Q: What does ML-r2SCAN give for triclinic LaNiSi2 (No. 2)?
A: The Poisson's ratio is 0.253.

Q: What does ML-r2SCAN give for triclinic Sr2CaNb2O8 (No. 2)?
A: The Poisson's ratio is 0.332.

Q: What does ML-r2SCAN give for orthorhombic ZrV2Fe16Co2Ir (No. 71)?
A: The Poisson's ratio is 0.286.

Task: estimate the ML-r2SCAN result for ZnGe (P63/mmc).
Answer: Poisson's ratio 0.354

Task: estimate the ML-r2SCAN result for cubic Ba2PbO3 (No. 198).
Answer: Poisson's ratio 0.341

Task: estimate the ML-r2SCAN result for triclinic Sc4Bi3Te (No. 2).
Answer: Poisson's ratio 0.250

Task: estimate the ML-r2SCAN result for hexagonal Sr4RuIrZn2 (No. 187).
Answer: Poisson's ratio 0.339

Q: What does ML-r²SCAN+rVV10 give for monoclinic La6SbBi2Te3 (No. 12)?
A: The Poisson's ratio is 0.272.

Task: estimate the ML-r2SCAN result for tetragonal Er4CoPd3 (No. 123).
Answer: Poisson's ratio 0.321

Q: What does ML-r2SCAN give for trigonal BaPtSeO6 (No. 149)?
A: The Poisson's ratio is 0.324.

Q: What does ML-r2SCAN give for monoclinic CrRh2Te4 (No. 12)?
A: The Poisson's ratio is 0.284.

Task: estimate the ML-r2SCAN result for Ca2BePN (P4/mmm).
Answer: Poisson's ratio 0.210